Machine-learning estimates, not calculations

germanium, extra Ni atom between lattice sites in the first coordination shell of one Al atom in place of a host Ge atom by surrogate HSE06 => neutral binding energy 0.46 eV